Estimated by a model fitted to DFT

With estimated r2SCAN+rVV10, we obtain for face-centered cubic Al (111) on a hexagonal BaAgP (10-10) substrate (remark: this method failed a lab check: work of separation) an interfacial work of separation of 0.91 J/m².

Calculations on hexagonal MoC (10-10) on a CuAu-type NbIr (101) substrate with estimated r2SCAN+rVV10 yield an interfacial work of separation of 5.19 J/m².

With estimated r2SCAN+rVV10, we obtain for tetragonal Hf3Si2 (100) on a tetragonal Co2B (211) substrate an interfacial work of separation of 4.67 J/m².

Calculations on body-centered cubic Nb (100) on a hexagonal MgB2 (10-10) substrate with estimated r2SCAN+rVV10 yield an interfacial work of separation of 6.43 J/m².